Estimates, from a fitted model

For each compound: ML-estimated lattice constant a [ångströms]; ML-estimated energy of formation [eV/atom]; ML-estimated Debye temperature [K]; ML-estimated mean atomic volume [Å³]
Li2.64Eu3.36GaAs4 (P6_3mc) | 6.005, -1.12, 256, 23.3
BaCo2P0.02As1.98 (I4/mmm) | 3.945, -0.65, 301, 19.80
La3Sb (Pm-3m) | 4.928, -0.76, 187, 32.8
Nd2Fe12As7 (P-6) | 9.08, -0.42, 330, 14.47
Pb0.35Sn0.35Ge0.03In0.27Te (Fm-3m) | 6.63, -0.34, 172, 32.3
La11O18Ti3 (R-3) | 8.48, -3.55, 365, 15.37
BaFeSi3 (I4mm) | 4.631, -0.36, 387, 18.97
CrH2O4 (R-3) | 8.82, -1.32, 294, 11.54